Values estimated by a neural network for real and hypothetical materials (not calculations).

tetragonal Hf$_2$BeFe$_3$Cu$_8$Pd$_6$ in P$\bar{4}$m2, no. 115, (001) face
functional: ML-r2SCAN
γ$_{surf}$: 1.71 J/m^2

Sm on top of SiGe(100)
functional: ML-r2SCAN
interfacial energy σ: -2.38 J/m^2

AlAs$_{1-x}$Sb$_x$ (x = 0.6875)/Al$_x$Ga$_{1-x}$As (x = 0.25) heterojunction, coherently strained to (001)-oriented In$_{0.6875}$Ga$_{0.3125}$P
functional: ML-HSE06 + spin-orbit coupling
remark: this method failed a lab check
conduction-band edge of Al$_{0.25}$Ga$_{0.75}$As above that of AlAs$_{0.3125}$Sb$_{0.6875}$: -0.09 eV

trigonal MoSeS in P$\bar{3}$m1, no. 164, bromine substituting for sulfur
functional: ML-HSE06
remark: further charges may be stable
(+/0) donor level above the valence band: 0.93 eV

Ba2Rh4NpSn3 in P-4m2
functional: ML-r2SCAN
estimated band gap E$_g$: 0.00 eV

NbRu(101) [P4/mmm] grown on BaTiO$_3$(100) [P4mm], coincidence cell 3
functional: ML-r2SCAN+rVV10
remark: this method failed a lab check
work of interfacial separation: 2.69 J/m^2

Si$_{0.47}$Al$_{0.35}$Y$_{0.18}$O$_{1.16}$N$_{0.39}$ glass
functional: ML-r2SCAN
remark: a learned potential made the glass
energy of formation per atom: -2.63 eV/atom

P-3m1 Co2AlSi2(01-11) on Im-3m Ta(100), fit 2
functional: ML-r2SCAN+rVV10
remark: this method failed a lab check
work of interfacial separation: 4.22 J/m^2

rhombohedral Mg$_2$W$_3$O$_8$ in R3m, no. 160
functional: ML-r2SCANh
static dielectric constant: 10.9

hexagonal Li$_2$TaNbS$_4$ in P$\bar{6}$m2, no. 187
functional: ML-HSE06
estimated band gap E$_g$: 1.01 eV

Al$_{0.36}$Ta$_{0.36}$Si$_{0.28}$O$_{1.58}$N$_{0.28}$ glass
functional: ML-r2SCAN
remark: a learned potential made the glass
estimated band gap (tail states included): 2.98 eV

Si channel with an a-Ta$_{0.7}$Al$_{0.3}$O$_{2.2}$ dielectric
functional: ML-r2SCAN with hybrid band edges
remark: a learned potential made the glass; this method failed a lab check
conduction band offset (CBO, Ta$_{0.7}$Al$_{0.3}$O$_{2.2}$ minus Si): 0.76 eV

NiP2O4 in P21/c, P on Ni's site
functional: ML-DD-RSH-CAM
remark: further charges may be stable
(+/0) donor level above the valence band: 3.17 eV

monoclinic CoFe$_3$(PO$_4$)$_4$ in Pm, no. 6, (110) face
functional: an ML model of the study of adsorption in HSE06+D4 (starting from r2SCAN's structures)
CO adsorption energy (HSE06+D4): -0.64 eV

MgSe/Al$_x$Ga$_{1-x}$As (x = 0.5625) heterojunction, coherently strained to (110)-oriented InP
functional: ML-HSE06 + spin-orbit coupling
remark: this method failed a lab check
conduction-band edge of Al$_{0.5625}$Ga$_{0.4375}$As above that of MgSe: -0.28 eV

La6Al2Si3Sn2Rh in P-6m2, (11-20) surface
functional: an ML model of the study of adsorption in HSE06 (starting from r2SCAN's structures)
H adsorption energy (HSE06): -0.78 eV